compound	functional	remark	electron barrier [eV]
P63/mmc Ti2AlN(0001) on I-42m Zr3GeO8(001)	ML-r2SCAN+rVV10 with HSE06 band edges	this method failed a lab check	1.05